Surrogate-model predictions

estimated HSE06 predicts that the iron–indium complex (FeHf–InHf) in monoclinic hafnia (#14) (remark: shallow levels aren't counted) has a charge-state transition level (2-/3-) referenced to the VBM of 3.63 eV. ML-HSE06 predicts that the aluminum–calcium complex (AlO–CaAl) in alpha-aluminum oxide has a pairing energy (Al_O³⁺ + Ca_Al⁻ ⇌ (Al_O-Ca_Al)²⁺, isolated defects minus complex) of 2.68 eV.